Mg3Zn2Hg3Se8 (P-43m), (100) surface
functional: ML-DFT-r2SCAN
ionisation energy: 6.0 eV

Mg6Zn2Ga (Immm), (012) surface
functional: ML-DFT-r2SCAN
surface formation energy: 0.8 J m-2

antiperovskite Ti3TlC
functional: ML-DFT-r2SCAN
elastic shear modulus: 94 GPa

Sr5ZnGa2 (I4/mcm)
functional: ML-DFT-r2SCAN
incompressibility: 23 GPa

La6NiGe2S14 (P-4)
functional: ML-DFT-r2SCAN
incompressibility: 63 GPa

orthorhombic V2Ni2Ga (Cmmm)
functional: ML-DFT-r2SCAN
unscreened plasma frequency: 3.8 eV

HfNb3Mn4 (P4/mmm)
functional: ML-DFT-r2SCAN
elastic shear modulus: 91 GPa

AuZn on Si(111), with segregated Ge
functional: ML-r2SCAN with HSE06 band edges
remark: this method failed a lab check
Schottky barrier Φn: 0.7 eV

monoclinic Tl3InO3 (Cm)
functional: an ML model of an optimally tuned hybrid with spin-orbit coupling
estimated E_gap: 1.6 eV

LaPt5 contact to Si(001)
functional: ML-r2SCAN with HSE06 band edges
remark: this method failed a lab check
Schottky barrier Φn: 0.6 eV

trigonal AlGeP (P3m1)
functional: ML-DFT-r2SCAN
incompressibility: 82 GPa

amorphous 76Al2O3-24P2O5 (mol%)
functional: ML-DFT-r2SCAN
remark: a learned potential made the glass
static dielectric constant: 6.7

orthorhombic NiPdSi (Pnma)
functional: ML-DFT-r2SCAN
elastic shear modulus: 64 GPa

HfZr2In5MoRh6 (Pc)
functional: ML-DFT-r2SCAN
incompressibility: 158 GPa

Fe3Mo on amorphous HfO2
functional: ML-DFT-r2SCAN
remark: a learned potential made the glass
rigid work of separation: 2.5 J m-2

monoclinic K6AcAu7O8 (C2), neutral V_{K} center, under potassium-rich conditions
functional: ML-DFT-r2SCAN
defect formation enthalpy ΔHf: 3.3 eV